Output of a DFT surrogate for possibly hypothetical materials (not calculations)

Within ML-DFT (r2SCAN), Ca2ScC6 (C2/m) is found to have a single-crystal elastic constant C11 of 203 GPa.
Tb2CuAgTe2O2 (Immm) was studied in ML-r2SCAN+rVV10 and r2SCAN, where its averaged LO-phonon energy E_LO equals 30 meV.
Nb3Ru4Al8 (Fm-3m) was studied in ML-DFT (r2SCAN), where its net magnetic moment μ equals 0.00 Bohr magnetons per atom.
MgZnPdAl (F-43m) was studied in ML-DFT (r2SCAN), where its density ρ equals 6.1 g cm⁻³.
Within ML-DFT (r2SCAN), Ni2Be2Si (P3m1) is found to have an electrical resistivity times electron MFP of 9 ×10⁻¹⁶ Ω m².
Na8Sb2Po (Immm) was studied in ML-DFT (r2SCAN), where its volume per atom equals 28 Å3/atom.
Within ML-DFT (r2SCAN), HfMg2Zr2Sc2InPt8 (R-3m) is found to have a negative ratio of transverse to axial strain of 0.39.
Ir14RhPt (Cmmm) was studied in ML-DFT (r2SCAN), where its volume per atom equals 14 Å3/atom.